Formula & Symmetry & Case & Functional & Remark & Result \\
\hline
tetragonal BeIn2GeP4 & I-4 & (100) surface plane & ML-RPBE & - & ΔE_H (RPBE) -0.08 eV \\
monoclinic Bi3S4Br & C2/m & - & ML-optB86b-vdW & - & predicted band gap 1.05 eV \\
tetragonal Rh-Ti-Sn compound Rh2TiSn & I4/mmm & (001) surface plane & ML-DFT (r2SCAN) & - & surface energy 2.00 J m-2 \\
NbN(100)–ML TiS3 interface & - & - & ML-r2SCAN+rVV10 & - & unrelaxed work of separation W_sep 2.42 J m-2 \\
rhombohedral Hf2Te6As3N & R-3m & - & ML-DFT (r2SCAN) & - & B_0 27.0 GPa \\
trigonal sodium zirconium phosphide Na2ZrP2 & P-3m1 & (0001) surface plane & ML-r2SCAN+rVV10 & - & valence band maximum below the vacuum level 2.10 eV \\
monoclinic calcium vanadium zinc fluoride Ca3V2ZnF15 & C2/c & - & ML-r2SCAN+U and HSE06 & - & ε_s 7.7 \\
I4/mcm V5Si3(110) on Pnma GeS(100) & - & - & ML-r2SCAN+rVV10 & this method failed a lab check & interfacial work of separation 2.46 J m-2 \\
ScCo–Si(001) interface & - & - & ML-DFT (r2SCAN) & - & interfacial energy per unit area (γ_int) -0.12 J m-2 \\
triclinic KZnB3O6 & P-1 & - & ML-DFT (r2SCAN) & - & B_0 44.0 GPa \\
a-ZrO2/AuRh interface & - & - & ML-DFT (r2SCAN) & a learned potential made the glass; this method failed a lab check & effective work function (EWF) 4.88 eV \\
ScNbInC & P-6m2 & (0001) surface & ML-DFT (r2SCAN) & - & surface energy 1.67 J m-2 \\